Estimates for ideal, clean interfaces

Calculations on Nb (110) on Lu2O3 (110) with estimated r2SCAN+rVV10 (remark: this method failed a lab check: work of separation) yield an ideal work of separation (W_sep) of 1.8 J/m².